# Values estimated by a neural network for possibly hypothetical materials

ML-r2SCAN+rVV10 run on SiO2-CaO-La2O3 glass (molar ratio 72.5:23.8:3.6) (remark: a learned potential made the glass) finished: cation coordination number (mean) = 4.66
ML-r2SCAN meta-GGA run on PbEu3F8 (space group I4/mmm, no. 139) finished: phonon free energy at 100 K = 30.3 meV per atom